A fitted model's guesses (not first-principles results).

Calculations on the NdRhO3 (011)/SrAl4O7 (100) heterojunction with ML-r2SCAN+rVV10 with HSE06 band edges (remark: 4f levels left out) yield a valence band step from SrAl4O7 to NdRhO3 of 1.82 eV.
Calculations on the monoclinic HfO2 (10-1)/Cu2ZnSiS4 (110) heterojunction with ML-r2SCAN+rVV10 with HSE06 band edges yield a valence band step from Cu2ZnSiS4 to HfO2 of -2.38 eV.
With ML-r2SCAN+rVV10 with HSE06 band edges, we obtain for the BaZrO3 (110)/La2Zr2O7 (110) heterojunction a valence band step from La2Zr2O7 to BaZrO3 of 0.01 eV.
Calculations on the tetragonal BaTiO3 (100)/Ca3GeO (121) heterojunction with ML-r2SCAN+rVV10 with HSE06 band edges yield a valence band step from Ca3GeO to BaTiO3 of -3.63 eV.
Calculations on the MgF2 (110)/ErNiSb (110) heterojunction, coincidence cell 2 with ML-r2SCAN+rVV10 with HSE06 band edges (remark: 4f levels left out) yield a valence band step from ErNiSb to MgF2 of -7.13 eV.
With ML-r2SCAN+rVV10 with HSE06 band edges, we obtain for the InPO4 (112)/GaS (0001) heterojunction a valence band step from GaS to InPO4 of -2.71 eV.
Calculations on the GeAsSe (001)/cubic CdSe (110) heterojunction with ML-r2SCAN+rVV10 with HSE06 band edges yield a valence band step from CdSe to GeAsSe of -0.04 eV.
Calculations on the CdTe (110)/Y6WO12 (11-20) heterojunction with ML-r2SCAN+rVV10 with HSE06 band edges yield a valence band step from Y6WO12 to CdTe of 1.33 eV.
Calculations on the MgNb2O6 (100)/AgYTe2 (100) heterojunction with ML-r2SCAN+rVV10 with HSE06 band edges yield a valence band step from AgYTe2 to MgNb2O6 of -2.44 eV.
Calculations on the RbF (100)/orthorhombic perovskite BaTiO3 (010) heterojunction with ML-r2SCAN+rVV10 with HSE06 band edges yield a valence band step from BaTiO3 to RbF of -2.53 eV.
With ML-r2SCAN+rVV10 with HSE06 band edges, we obtain for the BaMgF4 (010)/hexagonal MoTe2 (0001) heterojunction a valence band step from MoTe2 to BaMgF4 of -4.95 eV.
With ML-r2SCAN+rVV10 with HSE06 band edges, we obtain for the hexagonal MoTe2 (0001)/SrCaSi (001) heterojunction a valence band step from SrCaSi to MoTe2 of -0.73 eV.
Calculations on the SrS (100)/Si2N2O (010) heterojunction with ML-r2SCAN+rVV10 with HSE06 band edges yield a valence band step from Si2N2O to SrS of 0.59 eV.
With ML-r2SCAN+rVV10 with HSE06 band edges, we obtain for P212121 BeO2H2(001) on F-43m BN(110) a valence band step from BN to BeO2H2 of -2.43 eV.
With ML-r2SCAN+rVV10 with HSE06 band edges, we obtain for the BaTe (100)/Ge (110) heterojunction a valence band step from Ge to BaTe of -1.33 eV.
With ML-r2SCAN+rVV10 with HSE06 band edges, we obtain for the As2Se3 (010)/Ag3AsSe3 (11-20) heterojunction a valence band step from Ag3AsSe3 to As2Se3 of -0.99 eV.
Calculations on the InGaAs2 (100) [zincblende (110)]/NaScO2 (0001) heterojunction with ML-r2SCAN+rVV10 with HSE06 band edges yield a valence band step from NaScO2 to InGaAs2 of 0.08 eV.
Calculations on P4/nmm LaOF(001) on Fd-3m MgAl2O4(100) with ML-r2SCAN+rVV10 with HSE06 band edges yield a valence band step from MgAl2O4 to LaOF of 0.98 eV.
With ML-r2SCAN+rVV10 with HSE06 band edges, we obtain for the cubic CdS (110)/CdCN2 (11-20) heterojunction a valence band step from CdCN2 to CdS of -0.24 eV.
Calculations on Fm-3m GeTe(100) on R-3m LaSb5O12(10-14) with ML-r2SCAN+rVV10 with HSE06 band edges yield a valence band step from LaSb5O12 to GeTe of 3.55 eV.
Calculations on the LiI (110)/AlInAs2 (100) [zincblende (110)] heterojunction with ML-r2SCAN+rVV10 with HSE06 band edges yield a valence band step from AlInAs2 to LiI of -1.83 eV.
Calculations on the GdScO3 (001)/BiTaO4 (010) heterojunction with ML-r2SCAN+rVV10 with HSE06 band edges (remark: 4f levels left out) yield a valence band step from BiTaO4 to GdScO3 of 0.17 eV.
With ML-r2SCAN+rVV10 with HSE06 band edges, we obtain for Cmm2 V2MoO8(010) on Pnma GeSe(100) a valence band step from GeSe to V2MoO8 of -1.85 eV.
With ML-r2SCAN+rVV10 with HSE06 band edges, we obtain for Fm-3m LiF(100) on Immm K2PtS2(011) a valence band step from K2PtS2 to LiF of -5.62 eV.